Approximate values from a learned model for known or invented materials (not calculations).

ML-r²SCAN+rVV10 run on LiEuBr3 (Cmcm) finished: mean electron mass = 0.6 electron masses
ML-DFT-r2SCAN run on hexagonal La3RbSb5(10-11) (P63/mcm) finished: work function = 3.6 eV
ML-r²SCAN+rVV10 run on Rb4ScNp3S8 (R-3m) finished: shear modulus = 29 GPa
ML-DFT-r2SCAN run on monoclinic ScTaO3(31-1) (C2/c) finished: surface energy = 1.4 J/m²
ML-DFT-HSE06 run on orthorhombic TePb3W2O9 (Imm2) finished: electronic permittivity = 5.9
ML-r²SCAN with HSE06 band edges run on monoclinic Sb2(SO4)3 (P21/c), La atom occupying a Sb lattice site (LaSb), growth conditions most conducive to defect formation (remark: further charges may be stable) finished: formation energy with Fermi level in mid gap = 0.3 eV
ML-DFT-PBEsol run on rhombohedral Ca2Hf3N4 (R-3m) finished: shear modulus = 65 GPa
ML-DFT-r2SCAN run on monoclinic Zr3Cu3PdAs4 (Pm) finished: plasma frequency = 2.3 eV